Estimated by a model fitted to DFT

Within estimated r2SCAN+rVV10, Tb(0001) on Hf3AlN(010) is found to have an interface separation energy of 3.24 J m⁻². Within estimated r2SCAN+rVV10, GdSb(100) on Ti5Si4(001) is found to have an interface separation energy of 1.97 J m⁻². MnPt(001) on CoSn2(101) was studied in estimated r2SCAN+rVV10, where its interface separation energy equals 2.61 J m⁻². Within estimated r2SCAN+rVV10, ZrC(100) on ErAs(100) is found to have an interface separation energy of 1.17 J m⁻².